ML estimates for real and hypothetical materials (not calculations)

ML-r2SCAN+U run on NaMgMnTiSi2O8F (P21/c) finished: lead of parallel spins over the best other order = -3 meV per magnetic atom
ML-DFT-HSE06 run on rhombohedral rubidium hexafluoroarsenate(V) (RbAsF₆) (R3̄m, rhombohedral) finished: electronic polarisability = 6.62 Å³ per formula unit
ML-DFT-r2SCAN run on orthorhombic Cr₂MnNi (Pbcn, orthorhombic) finished: spin polarisation at Fermi level = 22 %
ML-r2SCAN+rVV10 run on C₀.₅₇Si₀.₂₉N₀.₁₄ glass (2.681 g/cc) (remark: a learned potential made the glass) finished: mean bond length = 1.709 Å
ML-DFT-r2SCAN run on SrGe(AsO4)2 (I-4m2) finished: vibrational free energy (600 K) = -35 meV/atom
ML-DFT-r2SCAN run on hexagonal PrNi₄In (P6₃mc, hexagonal) finished: density = 9.00 g/cm³
ML-DFT-r2SCAN run on tetragonal PtTaAl₂ (P4/mmm, tetragonal) finished: states at Fermi level = 0.348 per eV per atom
ML-r2SCAN+rVV10 run on triclinic Cd₂InAg₄PSe₆O₂ (P1̄, triclinic) finished: vibrational free energy (600 K) = -194 meV/atom